Estimates, from a fitted model

# ML-estimated highest phonon frequency [meV]; ML-estimated hardness [GPa]; ML-estimated heat of formation [eV/atom]; ML-estimated elastic modulus [GPa]; ML-estimated linear thermal expansion coefficient [ppm/°C]
Ge5 Li1 Nb1 S17 Sr4 is 63 2.74 -1.2 48.3 13.2
KLaGeO4 is 97 4.66 -2.8 93 12.6
Ge1 O3 (P21/m, No. 11) is 130 6.0 -1.1 71 15.5
H2 Ni1 (P-3m1, No. 164) is 150 4.68 0.00 160 15.6
YInSe4 is 30 2.34 -1.1 55 12.5
Ba2 O6 S1 Zn1 is 130 4.57 -2.5 97 15.6
Ni2 P2 S1 Se5 is 64 2.93 -0.32 51 13.4
MoH4C4N6 is 440 2.08 0.17 21.9 22.9
LaP2Rh2 is 46 6.9 -1.2 189 12.8
Br4 Nb6 O2 is 69 4.77 -1.2 83 12.9
O2 Pd1 S1 (R-3m, No. 166) is 110 4.24 -0.9 46.0 14.1
Al1 Fe1 O5 Sr2 is 98 6.9 -2.9 160 10.8
Rb3HoV2O8 is 120 3.07 -2.7 64 18.9
HoSnGe is 26 2.51 -0.68 108 14.0
CoTeAu is 28 2.30 -0.08 80 14.7
Hf0.36Zr0.64SiO4 is 130 17.3 -3.5 276 3.4
Eu1.6Mn2V0.4O7 is 91 10.3 -2.7 176 8.3
Cu1 Si1 Te4 is 46 2.00 -0.15 42.1 14.0
O4 P1 Ta1 (P21/m, No. 11) is 140 8.4 -2.8 121 9.1
Ca0.95Fe0.05O (Fm-3m, No. 225) is 47 5.9 -3.2 180 12.7
Mn1 O4 Pd2 is 84 8.1 -1.1 132 7.6
Ba1 Ge3 O9 Si1 is 130 7.5 -2.5 135 4.1
Cu1 H1 O5 Sc1 is 240 5.2 -1.5 70 14.6
As2 Eu1 Sr2 is 20 2.59 -1.4 63 15.1